ML estimates for possibly hypothetical materials.

Co$_{11}$Li$_{22}$O$_{20}$F$_4$ (C2) by ML-r²SCAN+U+rVV10 -> effective mass of electrons 11.1 m0
Ni8Ga (I4/mmm) by ML-PBEsol with spin–orbit coupling -> electron-phonon resistivity at 300 K 4.30 uOhm cm